# Learned estimates of DFT results

ML-r²SCAN on a learned potential's paths gives Rh migration by the vacancy mechanism in MnPtRh2 [Pm-3m] (path: the easiest) an E_mig of 1.9 eV. ML-r²SCAN+rVV10 gives Li₂ZnSnTeS₃ [R3̄, no. 148] an electron band mass of 0.4 mₑ.